# Machine-learning estimates for real and hypothetical materials

When K2NaBi [P63/mmc] is calculated with ML-r2SCAN+rVV10 shifted to the HSE06 gap, the zero-frequency electronic birefringence Δn(0) is 0.132.

When Rb2Ag2ThSe4 [C2/m] is calculated with ML-r2SCAN+rVV10 shifted to the HSE06 gap, the zero-frequency electronic birefringence Δn(0) is 0.139.

We ran ML-r2SCAN shifted to the HSE06 gap on BLi2O3Rb [Pmmn, orthorhombic] and found that its zero-frequency electronic birefringence Δn(0) is 0.035.

We ran ML-r2SCAN shifted to the HSE06 gap on AsFHfO4 [C2/m, monoclinic] and found that its zero-frequency electronic birefringence Δn(0) is 0.071.